## Y3ScTeC [P4/mmm], (110) surface
ML-r2SCAN results
workfunction: 2.94 eV

## tetragonal BaPtAl3 [I4mm, tetragonal]
ML-r2SCAN results
bulk elastic modulus: 69 GPa

## tetragonal Ta2Ni2Ir [P4/mbm, tetragonal]
ML-r2SCAN results
bulk elastic modulus: 265 GPa

## triclinic Cu2WO6 [P1, triclinic]
ML-HSEsol results
formation energy from the elements: -1.17 eV atom⁻¹